crystal, space group, case, method, remark, ε(1+/0) − E_v [eV]
BaZrO3, R-3c, Cl on O's site, ML-HSE06 hybrid DFT, further charges may be stable, 4.7
dicalcium magnesium disilicate, P-42_1m, Cl-for-O substitution (ClO), ML-r2SCAN with HSE06 band edges, further charges may be stable, 5.1
CaPt4O9, C2, O interstitial (O_{i}), ML-HSE06 hybrid DFT, further charges may be stable, 0.5
In2S3, R-3c, Sn on In's site, ML-HSE06 hybrid DFT, further charges may be stable, 1.4
MgGaF5, P2_1/c, F interstitial (F_{i}), ML-HSE06 hybrid DFT, further charges may be stable, 1.2
NiGa35N36, P3m1, Ni on the Ga site (NiGa), ML-r2SCAN with HSE06 band edges, further charges may be stable, 0.5
zinc metatitanate, R3c, In-for-Zn substitution (InZn), ML-HSE06 hybrid DFT, further charges may be stable, 3.9
rhodium diarsenide, P2_1/c, O-for-As substitution (OAs), ML-HSE06 hybrid DFT, further charges may be stable, 0.3
AgAl3As2Se2, P-4m2, Ge on As's site, ML-r2SCAN with HSE06 band edges, further charges may be stable, 0.2
Lu2WO6, P2_12_12_1, Lu vacancy defect (VLu), ML-HSE06 hybrid DFT, further charges may be stable, 1.6
Cs3VO3S, P21/m, V vacancy, ML-HSE06 hybrid DFT, further charges may be stable, 2.9
Cu2GaAlTe4, I-4, F-for-Te substitution (FTe), ML-r2SCAN+rVV10 with HSE06 band edges, further charges may be stable, 0.6
YInO3, P63cm, Zr on Y's site, ML-r2SCAN with HSE06 band edges, further charges may be stable, 3.5
AlZn4Ga7Si4N16, C2/c, Ga on the Zn site (GaZn), ML-DD-RSH-CAM, further charges may be stable, 4.4
Tb2S3, Pnma, Hf on Tb's site, ML-r2SCAN with HSE06 band edges, further charges may be stable; 4f levels left out, 1.3
La3Au3As4, I-43d, Au interstitial (Au_{i}), ML-HSE06 hybrid DFT, further charges may be stable, 1.0